Estimates for ideal, clean interfaces

Crystal; Method; Remark; Work of separation [J/m²]
barium(110)–TiAl-terminated Ti₃AlC(111) (antiperovskite type) interface; ML-predicted r²SCAN+rVV10; this method has passed no lab check, and failed one on pairs that react; 1.67
Pnma Co2Si(101) on R-3m Sb(0001); ML-predicted r²SCAN+rVV10; -; 2.05
Fm-3m MgO(100) on Pna21 ZnCl2(100); ML-predicted r²SCAN+rVV10; -; 0.64
gold(100) [Fm-3m] grown on SrZn₂As₂(10-11) [P-3m1]; ML-predicted r²SCAN+rVV10; this method failed a lab check: work of separation; 1.3
Pbcn V2C(010) on Fm-3m KI(110); ML-predicted r²SCAN+rVV10; this method failed a lab check: work of separation; 0.83
P6/mmm AlB2(10-12) on Pm-3m YMg(100); ML-predicted r²SCAN+rVV10; -; 3.29
tungsten(110) [Im-3m] grown on zirconium trisulfide (001) [P2₁/m]; ML-predicted r²SCAN+rVV10; this method failed a lab check: work of separation; 2.34
Fm-3m Co2MnSi(110) on P63/mmc NiSb(0001); ML-predicted r²SCAN+rVV10; -; 3.36
BaAu₂P₄(011) [Fddd] grown on osmium diantimonide (010) [Pnnm]; ML-predicted r²SCAN+rVV10; -; 1.46
strontium cyanamide (01-12) [R-3m] grown on strontium manganite (110) [Pm-3m]; ML-predicted r²SCAN+rVV10; -; 1.11
Pm-3m MgAg(100) on P42/mnm ZnF2(100); ML-predicted r²SCAN+rVV10; this method failed a lab check: work of separation; 1.43
zirconium diboride (10-11) [P6/mmm] grown on Li₂AgSb(110) [F-43m]; ML-predicted r²SCAN+rVV10; this method failed a lab check: work of separation; 1.86